Estimates, from a fitted model

# ML-estimated Young's modulus [GPa]; ML-estimated thermal conductivity k [W/m·K]; ML-estimated shear modulus [GPa]; ML-estimated θ_D [K]
Ti6SnGeC4: 288 29 120 650
Ga8Fe4Dy: 161 10 63 370
TiCo2C: 273 9 100 520
SrLu2Ga2O7: 184 2.7 71 440
GeNiHo: 153 14 60 310
Ta0.81Zr0.19Si2: 335 24 140 550
Fe0.98Ni0.02: 200 73 78 460
Ti0.36Ta0.43Nb0.0126V0.1974C: 504 19 210 680
ScAlW: 181 19 70 360
Ti0.66La0.34O1.926: 185 2.3 70 520
Ta0.57Fe0.43 (P63/mmc): 262 7.5 100 340
Ta4AlO3: 253 9 100 350
Er2Yb2Lu2Ge6O21: 168 3.6 60 420
Mn2.48P0.52: 186 6.0 73 430
Er2Zn3Cu9P7: 127 5.9 50 320
Sr3Mo2P6: 92 2.6 36 290
Nb1.1Ru1.9: 240 21 90 370
Ti0.54Nb0.022Ta0.198V0.24C: 481 19 200 760
TiZrFN: 223 10 90 490
Ti0.54Ta0.22V0.216Hf0.024N: 395 14 160 640
Ge41Ir8: 148 6.7 58 320
Ti0.54Ta0.3724Nb0.0076V0.08C: 502 21 210 710
Cd3Hf2S7: 65 1.4 25 230
EuNi6: 166 30 64 350
Ni3C2: 201 19 77 460
Pr6SeO12 (R-3): 152 2.1 58 390
HfTaNbN3: 440 19 180 540
PtMnP: 136 6.0 51 250
RuSi2: 274 17 110 600
Fe23Si6: 212 21 80 470
Tb2Ag4S5: 62 0.66 24 220
Ti4.15Nb3.85O0.02: 71 15 27 230